The following values are all machine-learning estimates of the named functional's results, rather than calculations or measurements. Some random noise has been added.

Result for the Ni_i defect at the buried interface of Fe3Si-covered Si(111) (remark: an idealized interface), ML-r2SCAN level, interface segregation energy (referenced to the dopant inside the semiconductor, negative if the best interface site attracts it): about -2.4 eV.
If you need the dopant segregation energy (best interface site relative to the semiconductor interior, negative if the interface is preferred) for the Lu/Si(001) heterointerface hosting the B_Si substitutional defect (remark: an idealized interface), ML-r2SCAN gives -1.3 eV.
The table lists the ML-r2SCAN bulk-to-interface transfer energy (dopant energy at the best interface site minus that in the semiconductor) for Sb at a site normally held by Si in the interfacial region of BaGe/Si(111) (remark: an idealized interface) as about -1.1 eV.
ML-r2SCAN | Mg on the Si sublattice at the interface between YIn3 (relaxed from COD 1539399) and Si(001) (remark: an idealized interface) | dopant segregation energy | -2.9 eV
This section concerns an extra Li atom between lattice sites at the Ti/SiGe(001) interface (remark: an idealized interface), whose interfacial segregation energy (energy at the preferred interface site, taking the semiconductor interior as zero) in ML-r2SCAN is about -1.0 eV.
ML-r2SCAN predicts the dopant segregation energy (positive if the dopant prefers the semiconductor interior to every interface site) for the Sb_Si substitutional defect sitting between the ReSi (relaxed from COD 4124670) film and the SiGe(001) surface (remark: an idealized interface) to be -0.8 eV.
In the ML-r2SCAN description of the Pt2Si/SiGe(001) heterointerface hosting an extra H atom between lattice sites (remark: an idealized interface), the interface segregation energy (referenced to the dopant inside the semiconductor, negative if the best interface site attracts it) is -0.1 eV.
The ML-r2SCAN number for the energy of segregation (dopant at the optimal interface site minus dopant in the semiconductor) of one Na atom in an interstitial position located at the Si(001)/ScRh3 boundary (remark: an idealized interface) is -0.80 eV.
We report the ML-r2SCAN interface segregation energy (referenced to the dopant inside the semiconductor, negative if the best interface site attracts it) for the Pt_i defect at the interface of Ge(110) with an overlayer of YPt3 (remark: an idealized interface) as -2.30 eV.
Note on V2C (relaxed from COD 1533881) on Si(001) with interstitial B at the interface (remark: an idealized interface): bulk-to-interface transfer energy (dopant energy at the best interface site minus that in the semiconductor) with ML-r2SCAN is -3.6 eV.
The ML-r2SCAN prediction for the solute segregation energy (energy with the dopant at its preferred interface site less that with it in the semiconductor) of one Nb atom in an interstitial position in the interfacial region of YRh5/Si(110) (remark: an idealized interface) is about -2.15 eV.
For an extra Sc atom between lattice sites at the interface that Si(110) forms with Sr5Ge3 (remark: an idealized interface), the ML-r2SCAN energy of segregation (dopant at the optimal interface site minus dopant in the semiconductor) is -2.4 eV.
With exchange and correlation described by ML-r2SCAN, the dopant segregation energy for a single B atom replacing Si at the plane of contact between amorphous Al2O3 and Si3Ge(001) (remark: an idealized interface; a learned potential made the glass) is -0.2 eV.
At the ML-r2SCAN level, the bulk-to-interface segregation energy for one C atom in an interstitial position at the buried interface of amorphous Ta0.9Nb0.1O2.5-covered Si(001) (remark: an idealized interface; a learned potential made the glass) is about -0.16 eV.
The bulk-to-interface transfer energy (dopant energy at the best interface site minus that in the semiconductor) obtained with ML-r2SCAN for a substitutional B atom at the boundary between Si(111) and a film of Pt2Ga3 (remark: an idealized interface) is -0.5 eV.
For the Ru2Si (Co2Si type)/Ge(110) heterointerface hosting interstitial Mn (remark: an idealized interface), we find the ML-r2SCAN bulk-to-interface transfer energy (dopant energy at the best interface site minus that in the semiconductor) to be -2.89 eV.
We report the ML-r2SCAN dopant segregation energy for the Zr_i defect at the interface between Yb and Si(110) (remark: an idealized interface) as -1.8 eV.
We report the ML-r2SCAN energy of segregation (dopant at the optimal interface site minus dopant in the semiconductor) for Bi occupying one Si site in the interfacial region of Hf3Si2 (U3Si2 type)/Si(001) (remark: an idealized interface) as -1.1 eV.
